Approximate values from a learned model for possibly hypothetical materials (not calculations).

Formula & Space group & Theory & Reflectivity (550 nm) [%] \\
\hline
La$_{4}$TiPSe$_{2}$ & P2/m & ML-r²SCAN+rVV10 & 30.0 \\
Nb$_{14}$TaSn & Cmmm & ML-r²SCAN & 57.0 \\
Ca2LaNi4Ga2 & C2/m & ML-r²SCAN & 54.0 \\
HfZnIn & P$\bar{6}$m2 & ML-r²SCAN & 47.3 \\
Mg$_{5}$Fe$_{4}$Sn & P4/mmm & ML-r²SCAN & 62.8 \\
Ti$_{3}$NiCu$_{2}$AgAl$_{2}$ & Amm2 & ML-r²SCAN & 55.8 \\
Al$_{5}$Ga$_{6}$Pt$_{40}$W$_{4}$ & I4/mcm & ML-r²SCAN & 60.9 \\
Ca$_{6}$Nb$_{3}$Si$_{2}$Ag$_{5}$Pd$_{4}$ & P4/mmm & ML-r²SCAN & 52.5 \\
Tm$_{3}$Mg$_{10}$Ga$_{6}$Ni$_{20}$ & Cm & ML-r²SCAN & 56.2 \\
Cu$_{6}$Ag$_{4}$Bi$_{16}$Te$_{3}$Se$_{6}$ & P4mm & ML-r²SCAN+rVV10 & 56.1 \\
Pd$_{2}$HfGe & Cmcm & ML-r²SCAN & 50.7 \\
Ba4Ga8Bi11 & P21 & ML-r²SCAN+rVV10 & 55.4 \\